The following values are all machine-learning estimates of the named functional's results, rather than calculations or measurements. Some random noise has been added.

Estimated relaxed film-substrate work of separation for a film of Cu3Au(111) on fluorite-type CaF2(111) with 6.7e14 atoms/cm² of Cl at the interface (remark: not checked against measurements) (surrogate r2SCAN): 0.0 J/m2.
The surrogate r2SCAN+rVV10 relaxed work of separation (cost per unit area of detaching the film, with the impurity on the more favourable face) for rhombohedral trifluoride-type AlF3(11-20) covered first with B at 1/3 monolayer coverage and then with Au(111) (remark: this method failed a lab check: a work of adhesion's change between two substrates) is about 0.2 J/m².
The surrogate HSE06 functional places the neutral complex binding energy for interstitial Li as a nearest neighbour of Mo at an interstitial site in rutile SnO2 at 0.6 eV.
Question: For an extra Mn atom between lattice sites at an interface site in the Cr3Si/Si(001) stack (remark: an idealized interface), what is the energy of segregation (dopant at the optimal interface site minus dopant in the semiconductor) in surrogate r2SCAN? Answer: -2.53 eV.
In surrogate r2SCAN, the interfacial segregation energy (energy at the preferred interface site, taking the semiconductor interior as zero) associated with a substitutional Mg atom at the Ge(001) face beneath a layer of PtAl2 (remark: an idealized interface) is -1.76 eV.
Note that the surrogate r2SCAN interfacial dopant segregation energy for the F_i defect at the junction of amorphous ErLaO3 and Si(001) (remark: an idealized interface; a learned potential made the glass) is -1.67 eV.
For an interface between NiGe and SiGe(110) containing substitutional Bi on the Si site (remark: an idealized interface), the bulk-to-interface transfer energy (dopant energy at the best interface site minus that in the semiconductor) at the surrogate r2SCAN level of theory is about -1.7 eV.
Using surrogate r2SCAN, we find that the relaxed work of separation (impurity left on the energetically preferred surface) for Sn(100) deposited over 3.4 atoms/nm² of B on antifluorite-type Li2O(111) (remark: not checked against measurements) is 0.46 J/m2.
